Estimated by a model fitted to DFT

Task: estimate the ML-r2SCAN+rVV10 result for tetragonal FePt(101) on top of hexagonal MoTe2(0001) (remark: this method failed a lab check: work of separation).
Answer: work of separation 1.1 J/m²